ML estimates for real and hypothetical materials

[ML-hybrid DFT (HSE06)] SrWS4 (Cmmm), F_S (remark: further charges may be stable): transition level above valence band (0/-1) = 1.64 eV